Estimates, from a fitted model

# ML-estimated energy gap [eV]
YBi2I4Cl | 1.19
Cs$_{3}$PW$_{3}$Se$_{13}$ | 1.53
Ca(CdN)$_{2}$ | 1.23
CaAg$_{2}$SiS$_{4}$ | 2.28
Co$_{2}$EuS$_{4}$Si (P3$_{1}$21) | 1.30
Ca5Ti2N6 | 2.29
Na$_{2}$Mg$_{0.02}$Mn$_{0.98}$Ge$_{3}$S$_{8}$ | 2.54
K$_{3}$Ga$_{3}$Te$_{20}$Ge$_{7}$ | 0.95